Neural-network predictions for materials that may not exist (not simulated directly):

At the ML-r²SCAN+rVV10 level, glassy AlGeSb (atomic ratio Al:Ge:Sb = 62:30:8) (remark: a learned potential made the glass) shows a mass density (ρ) of 4.22 g/cm^3.
According to ML-r²SCAN with HSE06 band edges, a Ca dopant on a W site in Mg3WN4 (Pmn21) (under the most favorable growth conditions for the defect) (remark: further charges may be stable) has a formation energy for EF in the middle of the band gap of 5.20 eV.
According to ML-r2SCAN meta-GGA, Hf18V2Zn6Fe5 (P312) has a formation energy from the elements of -0.11 eV/atom.
At the ML-r²SCAN with HSE06's shift level, Al21.4Si14.4Ti3.1O49.5N11.6 glass (remark: a learned potential made the glass; this method failed a lab check) shows a predicted band gap energy by the Tauc method of 4.07 eV.
At the ML-r²SCAN with HSE06 band edges level, an interstitial H atom in BaSm2PtO5 (P4/mbm) (under the most favorable growth conditions for the defect) (remark: further charges may be stable) shows a formation energy for EF in the middle of the band gap of 1.57 eV.
According to ML-r2SCAN meta-GGA, amorphous Al61P33Si6 oxide (remark: a learned potential made the glass) has a static dielectric constant of 5.77.
At the ML-r²SCAN, quasi-harmonic to first order level, YZrSc14W8N32 (Pm) shows a mean linear thermal expansion coefficient at 300 K from r2SCAN of 5.6 ×10⁻⁶ K⁻¹.
At the ML-HSE06+SOC level, an indium phosphide/Al0.125Ga0.875As0.375Sb0.625 heterostructure grown on InP(110) (remark: this method failed a lab check) shows a conduction band offset of Al0.125Ga0.875As0.375Sb0.625 with respect to InP of 0.36 eV.